These calculated values have been blurred a little, so none is exact

{"compound": "zinc-blende boron nitride", "space_group": "F-43m, no. 216", "system": "cobalt diffusing interstitially, neutral, unpaired electrons: 1", "method": "approximate HSE", "3D migration barrier [eV]": 1.26}
{"compound": "rhombohedral yttrium oxyfluoride", "space_group": "R-3m, no. 166", "system": "bromine diffusing interstitially, -1 charge state", "method": "approximate r²SCAN", "remark": "In r2SCAN a form with the displaced host atom further from the guest, or the host further rearranged, lies up to 0.3 eV below the lowest compact form", "migration barrier within the (0 0 1) plane [eV]": 0.9}
{"compound": "TaC", "space_group": "Fm-3m", "system": "Zn migration by the vacancy mechanism, rock-salt, on Ta's site, paired with a vacancy of Ta", "method": "approximate r²SCAN", "remark": "The lowest form has the vacancy as far from the guest as the definition allows, so they may repel, and be kept together only by the definition", "3D migration barrier [eV]": 4.45}
{"compound": "ordered zinc-blende In0.5Ga0.5As", "space_group": "P-4m2, no. 115", "system": "lithium diffusing interstitially, +1 charge state", "method": "approximate HSE", "migration barrier within the (0 0 1) plane [eV]": 0.52}
{"compound": "rhombohedral lithium tantalate", "space_group": "R3c, no. 161", "system": "vanadium diffusing interstitially, +5 charge state", "method": "approximate HSE", "remark": "The lowest form's or the saddle's largest moves, in the smaller cell and then in HSE06, add up to over 0.8 Å, so HSE06's value is less sure", "3D migration barrier [eV]": 2.83}
{"compound": "bulk 2H-molybdenum disulfide", "space_group": "P6_3/mmc, no. 194", "system": "ruthenium diffusing interstitially, neutral", "method": "approximate r²SCAN", "remark": "At the highest saddle the closed shell isn't the lowest electronic state; If the spin changes on the way, to 2 unpaired electrons, the barrier in r2SCAN could be as low as 0.87 eV; If the spin changes on the way, to 2 unpaired electrons, the barrier in HSE06 could be as low as 0.78 eV", "migration barrier within the (0 0 1) plane [eV]": 1.26}
{"compound": "α-quartz germanium dioxide", "space_group": "P3_121, no. 152", "system": "calcium diffusing interstitially, +2 charge state", "method": "approximate HSE", "E_m along [0 0 1] [eV]": 0.14}
{"compound": "polar orthorhombic hafnium oxide", "space_group": "Pca2_1, no. 29", "system": "phosphorus diffusing interstitially, +5 charge state", "method": "approximate r²SCAN", "E_m along [0 0 1] [eV]": 1.7}